Rough figures, taken from calculations and perturbed at random

According to approximate HSE06, Si in place of one Zr atom in monoclinic ZrO2 (remark: some electrons of Si_Zr(-2) may be the host's own) has a ε(-1/-2) referenced to the valence band edge of 5.12 eV.

At the approximate HSE06 level, La in place of one Hf atom paired with Y substituting for Hf in polar orthorhombic HfO2 (remark: the host may rearrange around La_Hf–Y_Hf(+1)) shows a thermodynamic charge transition level (+1/0) from the valence band of 0.79 eV.

According to approximate HSE06, a complex of La occupying one Hf site and Ti at a site normally held by Hf at nearest-neighbour separation in HfSiO4 (I41/amd) has a location of ε(-2/-3) above the valence band edge of 6.11 eV.

According to approximate HSE06, Cl in place of one C atom paired with interstitial F in 4H-SiC has a position of the 0/-1 level above the VBM of 2.95 eV.

At the approximate HSE06 level, the Al-on-Zn substitution and an extra H atom between lattice sites on neighbouring sites in zinc-blende ZnSe shows a +2/0 thermodynamic level (from VBM) of 1.26 eV.

According to approximate HSE06, the first-neighbour pair formed by C occupying one O site and a vacancy on the O sublattice in HfZrO4 (Pc) (an ordered alloy) has a ε(+3/+2) above the valence band maximum of 2.65 eV.

At the approximate HSE06 level, the Al_Ga-V_O complex in β-Ga2O3 (remark: Al_Ga–v_O(+2) has rearranged away from the named sites) shows a +2/0 level, VBM-referenced of 3.26 eV.